Surrogate-model predictions

With ML-estimated HSE06, we obtain for O at an interstitial site next to B occupying one C site in C [Fd-3m] (remark: shallow levels aren't counted) a ε(-1/-3) − E_V of 5.12 eV. Calculations on the Au_Si substitutional defect and a single Pt atom replacing Si on neighbouring sites in diamond cubic Si [Fd-3m] with ML-predicted HSE06 (remark: shallow levels aren't counted) yield a position of the 0/-1 level above the VBM of 0.57 eV. With estimated HSE06, we obtain for Sn at an Al site paired with an O interstitial in α-Al2O3 (remark: shallow levels aren't counted) a transition level above valence band (+2/+1) of 0.89 eV. Calculations on an interstitial Cl atom in the first coordination shell of Re occupying one Al site in rhombohedral LaAlO3 with ML-HSE06 (remark: shallow levels aren't counted) yield a +3/+2 ionization level above the VBM of 2.24 eV. Calculations on Li on Hf's site next to Ta on Hf's site in m-HfO2 with ML-HSE06 (remark: shallow levels aren't counted) yield a ε(-2/-3) − E_V of 5.27 eV. With ML-HSE06, we obtain for the nearest-neighbour configuration of B at a site normally held by Si and the Be-on-Si substitution in β-Si3N4 [P63/m] (remark: shallow levels aren't counted) a transition level for -1/-2 relative to the VBM of 1.69 eV. With surrogate HSE06, we obtain for Nb occupying one Ga site and Be substituting for Ga side by side in zinc-blende GaAs [F-43m] (remark: shallow levels aren't counted) a thermodynamic 0/-1 level above the valence band of 0.98 eV. With estimated HSE06, we obtain for the Mg_Cd-V_Cd complex in zinc-blende CdTe (remark: shallow levels aren't counted) a transition level above valence band (0/-2) of 0.61 eV. Calculations on the Se_Si-V_Si pair in 4H-SiC with surrogate HSE06 (remark: shallow levels aren't counted) yield a transition level for -1/-2 relative to the VBM of 2.37 eV. Calculations on the Zn_Mo-C_i complex in molybdenite (MoS2) [P63/mmc] with ML-estimated HSE06 (remark: shallow levels aren't counted) yield a transition level above valence band (+1/0) of 0.14 eV. With ML-predicted HSE06, we obtain for a single P atom replacing Zn and N substituting for O side by side in InGaZnO4 [P2/m] (an ordered alloy) (remark: shallow levels aren't counted) a transition level above valence band (+1/0) of 2.92 eV. Calculations on a complex of the Cd-on-Si substitution and one F atom in place of a host O atom at nearest-neighbour separation in Si2N2O [Cmc21] with ML-estimated HSE06 (remark: shallow levels aren't counted) yield a ε(-1/-3) above the valence band maximum of 5.61 eV. With estimated HSE06, we obtain for a single Al atom replacing La immediately neighbouring Cu substituting for La in hexagonal La2O3 (remark: shallow levels aren't counted) a -3/-4 thermodynamic level (from VBM) of 5.24 eV. Calculations on the Cu_In-Sr_In complex in zinc-blende InP with ML-estimated HSE06 (remark: shallow levels aren't counted) yield a (-1/-2) level measured from the valence band maximum of 0.65 eV. With ML-HSE06, we obtain for beryllium replacing a zirconium atom next to a Be_Zr substitution in baddeleyite (ZrO2) (remark: shallow levels aren't counted) a (0/-1) level measured from the valence band maximum of 1.75 eV. Calculations on As on Hf's site next to S on O's site in Hf0.5Zr0.5O2 in hafnia's polar orthorhombic form, with Hf and Zr in alternate (001) planes with ML-estimated HSE06 (remark: shallow levels aren't counted) yield a E(+7/+5) − E_VBM of 0.76 eV. With ML-predicted HSE06, we obtain for a single N interstitial directly beside Mo substituting for Ga in wurtzite GaN [P63mc] (remark: shallow levels aren't counted) a position of the 0/-1 level above the VBM of 3.07 eV. Calculations on a nearest-neighbor pair of Si on the Ti site and P on the O site in rutile TiO2 [P42/mnm] with ML-estimated HSE06 (remark: shallow levels aren't counted) yield a transition level above valence band (+3/-1) of 2.21 eV. Calculations on the Re_Ga-N_i complex in β-Ga2O3 [C2/m] with ML-predicted HSE06 (remark: shallow levels aren't counted) yield a thermodynamic +1/0 level above the valence band of 3.02 eV. With estimated HSE06, we obtain for N at a site normally held by P adjacent to F on the P sublattice in zinc-blende GaP [F-43m] (remark: shallow levels aren't counted) a transition level above valence band (+2/+1) of 0.88 eV. With ML-estimated HSE06, we obtain for the nearest-neighbour pair of Zr on the Hf sublattice and substitutional La on the Hf site in hafnon (HfSiO4) (remark: shallow levels aren't counted) a transition level above valence band (+1/0) of 0.3 eV. Calculations on Si on O's site next to a vacancy of O in rutile SnO2 [P42/mnm] with surrogate HSE06 (remark: shallow levels aren't counted) yield a (+6/+4) level measured from the valence band maximum of 0.97 eV. With ML-predicted HSE06, we obtain for the 1NN complex of C at a site normally held by O with the Hf-on-Y substitution in bixbyite Y2O3 (remark: shallow levels aren't counted) a thermodynamic charge transition level (+7/+5) from the valence band of 1.9 eV. With ML-HSE06, we obtain for the Y_In-N_i pair in bixbyite In2O3 (remark: shallow levels aren't counted) a +2/+1 ionization level above the VBM of 1.29 eV. With estimated HSE06, we obtain for a complex of a single Ga atom replacing Ge and an extra Ni atom between lattice sites at nearest-neighbour separation in Ge-I (remark: shallow levels aren't counted) a transition level above valence band (0/-1) of 0.28 eV. With surrogate HSE06, we obtain for Sr replacing a W atom next to the W vacancy in bulk 2H-WS2 (remark: shallow levels aren't counted) a transition level above valence band (0/-1) of 0.5 eV. Calculations on In on Ge's site next to interstitial F in α-quartz GeO2 [P3121] with ML-HSE06 (remark: shallow levels aren't counted) yield a (0/-1) level measured from the valence band maximum of 1.85 eV. With surrogate HSE06, we obtain for substitutional lithium on the silicon sublattice beside hafnium at a silicon site in α-quartz SiO2 (remark: shallow levels aren't counted) a +1/0 charge-state transition energy above the VBM of 1.57 eV. With estimated HSE06, we obtain for the nearest-neighbour configuration of a single Se interstitial and the S_Se substitutional defect in zinc-blende ZnSe [F-43m] (remark: shallow levels aren't counted) a (+1/0) level measured from the valence band maximum of 0.32 eV. With ML-HSE06, we obtain for a complex of As in place of one N atom and substitutional Ga on the Al sublattice in wurtzite AlN [P63mc] (remark: shallow levels aren't counted) a transition level above valence band (+1/0) of 1.3 eV. Calculations on As occupying one O site paired with one Zn atom in place of a host Mg atom at nearest-neighbour distance in MgO [Fm-3m] with estimated HSE06 (remark: shallow levels aren't counted) yield a E(0/-1) − E_VBM of 3.08 eV.